Estimated by a model fitted to DFT

| crystal | functional | remark | ideal work of separation [J m⁻²] |
|---|---|---|---|
| YAg(111)/cubic La(100) interface | estimated r²SCAN+rVV10 | - | 1.89 |
| SrHg(100)/HfC(100) interface | estimated r²SCAN+rVV10 | - | 1.44 |
| Fd-3m SrPd2(110) on Im-3m Nb(110) | estimated r²SCAN+rVV10 | - | 3.2 |
| NiAl(110)/KZnF3(110) interface | estimated r²SCAN+rVV10 | this method failed a lab check: work of separation | 0.81 |
| tetragonal MoO2(100)/RbLuSe2(11-20) interface | estimated r²SCAN+rVV10 | this method failed a lab check: work of separation | 0.73 |
| Fm-3m YB12(100) on Fm-3m La(100) | estimated r²SCAN+rVV10 | - | 3.39 |
| TiAl(001)/Ge(100) interface | estimated r²SCAN+rVV10 | this method failed a lab check: work of separation | 4.04 |
| VIr3(100)/Fe(110) interface | estimated r²SCAN+rVV10 | - | 5.75 |
| Pm-3n Mo3Ge(111) on R-3m Bi2Se3(0001) | estimated r²SCAN+rVV10 | this method failed a lab check: work of separation | 2.34 |
| I41/amd ThCl4(101) on F-43m CdS(110) | estimated r²SCAN+rVV10 | - | 0.39 |
| Ti(0001)/Rb2HgO2(001) interface | estimated r²SCAN+rVV10 | this method failed a lab check: work of separation | 0.34 |
| HoHg(100)/Mg(0001) interface | estimated r²SCAN+rVV10 | - | 1.72 |